A fitted model's guesses for possibly hypothetical materials:

We ran an ML model of the study of a defect (r2SCAN+rVV10, against HSE06's band edges) on H at an interstitial site (H<sub>i</sub>) in Sb<sub>2</sub>AsS<sub>2</sub> (C2/m, No. 12) (remark: further charges may be stable) and found that its E<sub>f</sub>(defect) at E<sub>F</sub> = (E<sub>V</sub> + E<sub>C</sub>)/2 for the most favorable chemical potentials is 1.27 eV. When a missing Ta atom (v<sub>Ta</sub>) in Cs<sub>6</sub>Ta<sub>3</sub>Te<sub>2</sub>P<sub>5</sub> (P-1, No. 2) (in the growth that favours it most) is calculated with ML-r2SCAN+rVV10 with HSE06 band edges (remark: further charges may be stable), the formation energy with the Fermi level at midgap is 1.71 eV. We ran ML-r2SCAN with HSE06 band edges on a F atom occupying an O lattice site (F<sub>O</sub>) in NdSbO<sub>4</sub> (P2<sub>1</sub>/c, No. 14) (in the growth that favours it most) (remark: further charges may be stable) and found that its formation energy with the Fermi level at midgap is 0.10 eV. When a missing Te atom (v<sub>Te</sub>) in Ag<sub>2</sub>HgSiSe<sub>2</sub>Te<sub>2</sub> (Cm, No. 8) (in the growth that favours it most) is calculated with ML-r2SCAN with HSE06 band edges (remark: further charges may be stable), the formation energy with the Fermi level at midgap is 1.14 eV. We ran ML-r2SCAN+rVV10 with HSE06 band edges on Se vacancy in GaHfSe3 (P-3m1) (in the growth that favours it most) (remark: further charges may be stable) and found that its formation energy with the Fermi level at midgap is 1.95 eV. We ran an ML model of the study of a defect (r2SCAN+rVV10, against HSE06's band edges) on interstitial Li in HgInSbTe (R3m) (remark: further charges may be stable) and found that its E<sub>f</sub>(defect) at E<sub>F</sub> = (E<sub>V</sub> + E<sub>C</sub>)/2 for the most favorable chemical potentials is 0.21 eV. When S on Cd's site in CdZnS2 (Cm) (in the growth that favours it most) is calculated with ML-r2SCAN+rVV10 with HSE06 band edges (remark: further charges may be stable), the formation energy with the Fermi level at midgap is 2.07 eV. When a N atom occupying a S lattice site (N<sub>S</sub>) in AgBiP<sub>2</sub>S<sub>6</sub> (P-1, No. 2) (in the growth that favours it most) is calculated with ML-r2SCAN+rVV10 with HSE06 band edges (remark: further charges may be stable), the formation energy with the Fermi level at midgap is 1.90 eV. We ran ML-r2SCAN with HSE06 band edges on Ho on Ba's site in BaGeO3 (C2/c) (in the growth that favours it most) (remark: further charges may be stable) and found that its formation energy with the Fermi level at midgap is 0.17 eV. When a Mn atom occupying a Cu lattice site (Mn<sub>Cu</sub>) in AgCuHgGeS<sub>4</sub> (I-4, No. 82) is calculated with an ML model of the study of a defect (r2SCAN, against HSE06's band edges) (remark: further charges may be stable), the E<sub>f</sub>(defect) at E<sub>F</sub> = (E<sub>V</sub> + E<sub>C</sub>)/2 for the most favorable chemical potentials is -0.01 eV. We ran an ML model of the study of a defect (r2SCAN, against HSE06's band edges) on Li on Ca's site in Ca2BeSb2 (I-42d) (remark: further charges may be stable) and found that its E<sub>f</sub>(defect) at E<sub>F</sub> = (E<sub>V</sub> + E<sub>C</sub>)/2 for the most favorable chemical potentials is 0.14 eV. We ran ML-r2SCAN with HSE06 band edges on a missing O atom (v<sub>O</sub>) in C<sub>20</sub>H<sub>22</sub>N<sub>4</sub>O<sub>6</sub> (P-1, No. 2) (in the growth that favours it most) (remark: further charges may be stable) and found that its formation energy with the Fermi level at midgap is 0.65 eV. When a Si atom occupying an Al lattice site (Si<sub>Al</sub>) in Al<sub>2</sub>GeTe (I-42d, No. 122) is calculated with an ML model of the study of a defect (r2SCAN+rVV10, against HSE06's band edges) (remark: further charges may be stable), the E<sub>f</sub>(defect) at E<sub>F</sub> = (E<sub>V</sub> + E<sub>C</sub>)/2 for the most favorable chemical potentials is 1.28 eV. When In vacancy in Lu2In2Se3S3 (Pbca) (in the growth that favours it most) is calculated with ML-r2SCAN with HSE06 band edges (remark: further charges may be stable), the formation energy with the Fermi level at midgap is 1.76 eV. When S vacancy in Ag2CdGeTe2S2 (C2) (in the growth that favours it most) is calculated with ML-r2SCAN+rVV10 with HSE06 band edges (remark: further charges may be stable), the formation energy with the Fermi level at midgap is 1.20 eV. When a Cd atom occupying a B lattice site (Cd<sub>B</sub>) in SnB<sub>2</sub>O<sub>4</sub> (Pbcn, No. 60) is calculated with an ML model of the study of a defect (r2SCAN, against HSE06's band edges, with one trapped carrier's self-interaction removed) (remark: further charges may be stable), the E<sub>f</sub>(defect) at E<sub>F</sub> = (E<sub>V</sub> + E<sub>C</sub>)/2 for the most favorable chemical potentials is 1.82 eV. When Pt on Fe's site in FeTe2 (Pnnm) is calculated with an ML model of the study of a defect (r2SCAN, against HSE06's band edges) (remark: further charges may be stable), the E<sub>f</sub>(defect) at E<sub>F</sub> = (E<sub>V</sub> + E<sub>C</sub>)/2 for the most favorable chemical potentials is 0.99 eV. We ran an ML model of the study of a defect (r2SCAN, against HSE06's band edges) on F at an interstitial site (F<sub>i</sub>) in AgHg<sub>2</sub>GaS<sub>4</sub> (I-42m, No. 121) (remark: further charges may be stable) and found that its E<sub>f</sub>(defect) at E<sub>F</sub> = (E<sub>V</sub> + E<sub>C</sub>)/2 for the most favorable chemical potentials is 0.96 eV. We ran ML-r2SCAN with HSE06 band edges on H at an interstitial site (H<sub>i</sub>) in CaMoO<sub>4</sub> (I4<sub>1</sub>/a, No. 88) (in the growth that favours it most) (remark: further charges may be stable) and found that its formation energy with the Fermi level at midgap is 0.55 eV. We ran an ML model of the study of a defect (r2SCAN, against HSE06's band edges) on a Mg atom occupying an As lattice site (Mg<sub>As</sub>) in InAs (P6<sub>3</sub>mc, No. 186) (remark: further charges may be stable) and found that its E<sub>f</sub>(defect) at E<sub>F</sub> = (E<sub>V</sub> + E<sub>C</sub>)/2 for the most favorable chemical potentials is 1.91 eV. When a W atom occupying a Ta lattice site (W<sub>Ta</sub>) in Ta<sub>2</sub>O<sub>5</sub> (Cm, No. 8) (in the growth that favours it most) is calculated with ML-r2SCAN with HSE06 band edges (remark: further charges may be stable), the formation energy with the Fermi level at midgap is 0.42 eV. We ran an ML model of the study of a defect (r2SCAN, against HSE06's band edges) on H at an interstitial site (H<sub>i</sub>) in Y<sub>3</sub>InO<sub>6</sub> (R-3, No. 148) (remark: further charges may be stable) and found that its E<sub>f</sub>(defect) at E<sub>F</sub> = (E<sub>V</sub> + E<sub>C</sub>)/2 for the most favorable chemical potentials is 0.90 eV. We ran an ML model of the study of a defect (r2SCAN+rVV10, against HSE06's band edges) on Ga at an interstitial site (Ga<sub>i</sub>) in Ag<sub>2</sub>CdSiTeSe<sub>3</sub> (Cm, No. 8) (remark: further charges may be stable) and found that its E<sub>f</sub>(defect) at E<sub>F</sub> = (E<sub>V</sub> + E<sub>C</sub>)/2 for the most favorable chemical potentials is 2.21 eV. We ran ML-r2SCAN with HSE06 band edges on an As atom occupying a Se lattice site (As<sub>Se</sub>) in PtSnSe (Pca2<sub>1</sub>, No. 29) (in the growth that favours it most) (remark: further charges may be stable) and found that its formation energy with the Fermi level at midgap is 0.60 eV. When a P atom occupying a Te lattice site (P<sub>Te</sub>) in zinc-blende MgTe (in the growth that favours it most) is calculated with ML-r2SCAN+rVV10 with HSE06 band edges (remark: further charges may be stable), the formation energy with the Fermi level at midgap is 0.66 eV. When a Zn atom occupying an In lattice site (Zn<sub>In</sub>) in In(SeO<sub>3</sub>)(OH) (P-1, No. 2) (in the growth that favours it most) is calculated with ML-r2SCAN with HSE06 band edges (remark: further charges may be stable), the formation energy with the Fermi level at midgap is 0.45 eV. We ran ML-r2SCAN with HSE06 band edges on a F atom occupying an O lattice site (F<sub>O</sub>) in Ba<sub>2</sub>ZrTiO<sub>6</sub> (Fm-3m, No. 225) (in the growth that favours it most) (remark: further charges may be stable) and found that its formation energy with the Fermi level at midgap is -1.44 eV. We ran ML-r2SCAN+rVV10 with HSE06 band edges on a Sm atom occupying a Hg lattice site (Sm<sub>Hg</sub>) in Na<sub>4</sub>HgAs<sub>2</sub> (R-3m, No. 166) (in the growth that favours it most) (remark: further charges may be stable) and found that its formation energy with the Fermi level at midgap is 1.97 eV. We ran ML-r2SCAN with HSE06 band edges on an Y atom occupying a Ca lattice site (Y<sub>Ca</sub>) in Ca<sub>4</sub>SiN<sub>4</sub> (P2<sub>1</sub>/c, No. 14) (in the growth that favours it most) (remark: further charges may be stable) and found that its formation energy with the Fermi level at midgap is -0.31 eV. We ran ML-r2SCAN with HSE06 band edges on a Nb atom occupying a Zr lattice site (Nb<sub>Zr</sub>) in Ba<sub>2</sub>ZrO<sub>4</sub> (I4/mmm, No. 139) (in the growth that favours it most) (remark: further charges may be stable) and found that its formation energy with the Fermi level at midgap is -0.87 eV. When a missing O atom (v<sub>O</sub>) in C<sub>5</sub>H<sub>7</sub>N<sub>3</sub>OS<sub>2</sub> (P-1, No. 2) (in the growth that favours it most) is calculated with ML-r2SCAN+rVV10 with HSE06 band edges (remark: further charges may be stable), the formation energy with the Fermi level at midgap is 0.73 eV. When a missing Cr atom (v<sub>Cr</sub>) in GdCu<sub>2</sub>InCr<sub>8</sub>S<sub>16</sub> (R3m, No. 160) (in the growth that favours it most) is calculated with ML-r2SCAN with HSE06 band edges (remark: further charges may be stable), the formation energy with the Fermi level at midgap is 1.99 eV.